Surrogate-model predictions

Task: estimate the estimated HSE result for interstitial vanadium diffusion in monoclinic HfO2 in P21/c, monoclinic (charge state +5).
Answer: migration barrier 2.14 eV

Task: estimate the ML-estimated HSE result for the gold-iron pair (Au_C–Fe_i) in 4H-SiC.
Answer: association energy (n-type limit, E_F = E_c, positive means attraction) 1.33 eV